Learned estimates of DFT results:

compound & functional & Gibbs free energy of grain boundary segregation [eV] \\
\hline
Se in Ir at 600 K & ML-DFT (r2SCAN) & -1.40 \\
F in Pd at 550 K & ML-DFT (r2SCAN) & -0.72 \\
Pt host with Mn solute at T = 900 K & ML-DFT (r2SCAN) & 0.09 \\
Ir host with Mo solute at T = 650 K & ML-DFT (r2SCAN) & -0.15 \\
Ru host with Sr solute at T = 650 K & ML-DFT (r2SCAN) & -1.67 \\
P in Ir at 800 K & ML-DFT (r2SCAN) & -1.76 \\
Ti in Rh at 600 K & ML-DFT (r2SCAN) & -0.16 \\
Pd host with Sn solute at T = 650 K & ML-DFT (r2SCAN) & -0.24 \\
Zn in Ni at 900 K & ML-DFT (r2SCAN) & -0.17 \\
Al host with I solute at T = 450 K & ML-DFT (r2SCAN) & -1.81 \\
W host with Sc solute at T = 500 K & ML-DFT (r2SCAN) & -0.77 \\
Ag host with Br solute at T = 750 K & ML-DFT (r2SCAN) & -0.50 \\
Ag host with Sr solute at T = 600 K & ML-DFT (r2SCAN) & -0.90 \\
In in Ag at 850 K & ML-DFT (r2SCAN) & -0.11 \\
Ni host with La solute at T = 400 K & ML-DFT (r2SCAN) & -2.19 \\
potassium in hexagonal close-packed cobalt at 600 K & ML-DFT (r2SCAN) & -1.75 \\
F in Rh at 600 K & ML-DFT (r2SCAN) & -1.39 \\
Pd host with Ru solute at T = 600 K & ML-DFT (r2SCAN) & -0.16 \\
Al host with Y solute at T = 550 K & ML-DFT (r2SCAN) & -0.93 \\
Sr in Ag at 650 K & ML-DFT (r2SCAN) & -0.89 \\
W host with I solute at T = 750 K & ML-DFT (r2SCAN) & -2.34 \\
Re in Ta at 500 K & ML-DFT (r2SCAN) & -0.16 \\
Sc in Mo at 700 K & ML-DFT (r2SCAN) & -0.50 \\
yttrium in hexagonal close-packed cobalt at 700 K & ML-DFT (r2SCAN) & -1.36 \\